Crystal & Space group & Case & Method & Remark & Result \\
\hline
GaMn$_{2}$Nb & Fm-3m & (110) face & ML-RPBE & - & energy of nitrogen adsorption with the revised Perdew–Burke–Ernzerhof (RPBE) functional -1.54 eV \\
Cd(0001) on HfO2(101) (tetragonal zirconia structure) & - & - & ML-r²SCAN+rVV10 & this method failed a lab check & interfacial work of separation 0.51 J/m^2 \\
Li2Ta2O3F6 & P3121 & - & ML-HSE06 with spin-orbit coupling where it matters, averaged at 300 K, over all directions & - & ⟨m$_{h}$*⟩ (HSE06) 4.6 m₀ \\
Cu$_{3}$Se$_{4}$V & Pmn2$_{1}$ & neutral Cu-site vacancy (v$_{Cu}$), Cu-rich conditions & ML-r²SCAN & - & E$_{form}$ 0.43 eV \\